Crystal	Symmetry	Method	Smallest principal plasma frequency [eV]
monoclinic Sc2Ge	C2/m, No. 12	ML-DFT (r2SCAN)	1.22
tetragonal Au6AlGa	P4/mmm, No. 123	ML-DFT (r2SCAN)	7.21
Mn9Cr6B4Mo13W6	Immm	ML-DFT (r2SCAN)	1.73
rhombohedral Ta7Pt6	R-3m, No. 166	ML-DFT (r2SCAN)	2.21
monoclinic Ba3V3Sn	C2/m, No. 12	ML-DFT (r2SCAN)	0.79
monoclinic FeCo3	C2/m, No. 12	ML-DFT (r2SCAN)	7.15
Ni8PdAu2	C2/m	ML-DFT (r2SCAN)	5.06
Ti2Ni2Cu	P4/mbm	ML-DFT (r2SCAN)	3.14
ScTe2	P4/nmm	ML-r2SCAN+rVV10	0.75
SrPt9Si4	I4/mcm	ML-DFT (r2SCAN)	2.57
monoclinic Fe3Ca4In	P2/m, No. 10	ML-DFT (r2SCAN)	1.54
tetragonal CrMg2Al3	P4/mmm, No. 123	ML-DFT (r2SCAN)	4.03
LaMg2Rh	Cmcm	ML-DFT (r2SCAN)	2.55
hexagonal BaCuSr4	P6/mmm, No. 191	ML-DFT (r2SCAN)	1.72
tetragonal HfGa2Zn2	I4/mmm, No. 139	ML-DFT (r2SCAN)	4.17
orthorhombic Fe3Ni4Zn	Pmmm, No. 47	ML-DFT (r2SCAN)	5.44